Crystal	Symmetry	Case	Method	Remark	Transition level above valence band (+1/0) [eV]
C6H7NO2Se	Pc	oxygen vacancy defect	ML-DD-RSH-CAM	further charges may be stable	1.14
Rb2ZnH4	Pnma	substitutional aluminum impurity at the zinc site	ML-DD-RSH-CAM	further charges may be stable	5.28
YScNpO6	P-31c	yttrium-on-scandium antisite defect	ML-r2SCAN with HSE06 band edges	further charges may be stable	0.64
Cu2HgGeS4	Pmn2_1	substitutional palladium impurity at the copper site	ML-DD-RSH-CAM	further charges may be stable	1.32
Mg2SnSiP4	I-4	substitutional antimony impurity at the tin site	ML-r2SCAN with HSE06 band edges	further charges may be stable	1.74
Mg2Ti3O8	P6_3mc	hydrogen interstitial	ML-DD-RSH-CAM	further charges may be stable	4.60
Mg15BAsS15	R3m	Mo on As's site	ML-hybrid DFT (HSE06)	further charges may be stable	1.25
BP	F-43m	interstitial Li	ML-hybrid DFT (HSE06)	further charges may be stable	1.90
Lu3Ga5O12 garnet	-	substitutional zirconium impurity at the lutetium site	ML-r2SCAN with HSE06 band edges	further charges may be stable	4.55
GeS	Pnma	Sm on Ge's site	ML-r2SCAN+rVV10 with HSE06 band edges	further charges may be stable; 4f levels left out	1.64
AgGaSe2 (silver gallium selenide)	I-42d	selenium-on-gallium antisite defect	ML-r2SCAN+rVV10 with HSE06 band edges	further charges may be stable	0.49
La2ZnHfO6	P2_1/c	oxygen vacancy defect	ML-hybrid DFT (HSE06)	further charges may be stable	3.41
Ga3AlN4	Pm	nitrogen-on-aluminum antisite defect	ML-r2SCAN with HSE06 band edges	further charges may be stable	1.98
P2S7	P2_1/c	substitutional bromine impurity at the sulfur site	ML-hybrid DFT (HSE06)	further charges may be stable	1.68
Ca2SiB2O7	P-42_1m	calcium self-interstitial	ML-hybrid DFT (HSE06)	further charges may be stable	6.58
AlPS4	P-42c	Si on Al's site	ML-DD-RSH-CAM	further charges may be stable	3.04
Ag2CdCS4	Pc	substitutional erbium impurity at the cadmium site	ML-hybrid DFT (HSE06)	further charges may be stable; 4f levels left out	2.09
MoAs4W3Se8	P2_1	molybdenum self-interstitial	ML-hybrid DFT (HSE06)	further charges may be stable	0.96
Cu2Ga2SeS3	C2	substitutional silicon impurity at the gallium site	ML-r2SCAN with HSE06 band edges	further charges may be stable	1.89
ZnAs2 (zinc diarsenide)	P2_1/c	substitutional sulfur impurity at the arsenic site	ML-hybrid DFT (HSE06)	further charges may be stable	0.45
HgCd3S4	P-43m	hydrogen interstitial	ML-DD-RSH-CAM	further charges may be stable	2.10
Zr3Pt4WSe4S12	P2_1	substitutional vanadium impurity at the platinum site	ML-r2SCAN+rVV10 with HSE06 band edges	further charges may be stable	0.37
Sr2MgAs2	Cmc2_1	substitutional barium impurity at the magnesium site	ML-r2SCAN+rVV10 with HSE06 band edges	further charges may be stable	0.01
RbInHfO4	Pm	O vacancy	ML-PBE0	further charges may be stable	3.31
Bi2ZnB2O7 (bismuth zinc oxyborate)	Pba2	substitutional chlorine impurity at the oxygen site	ML-DD-RSH-CAM	further charges may be stable	4.60
Zn2SnSe4	I-4	substitutional antimony impurity at the tin site	ML-hybrid DFT (HSE06)	further charges may be stable	1.11
Mg2V2O7	P21/c	interstitial H	ML-hybrid DFT (HSE06)	further charges may be stable	2.63
CaLaAgTe3	P2_1/m	lanthanum-on-calcium antisite defect	ML-hybrid DFT (HSE06)	further charges may be stable	1.20
Na2HgO2	I4/mmm	substitutional chlorine impurity at the oxygen site	ML-r2SCAN with HSE06 band edges	further charges may be stable	1.82
ScAl7P8	P3m1	scandium self-interstitial	ML-r2SCAN with HSE06 band edges	further charges may be stable	2.13
Ca2ZnAs2	I4/mmm	arsenic self-interstitial	ML-r2SCAN with HSE06 band edges	further charges may be stable	0.18
Be4Pd2Se5S	P-4m2	substitutional fluorine impurity at the selenium site	ML-r2SCAN with HSE06 band edges	further charges may be stable	0.90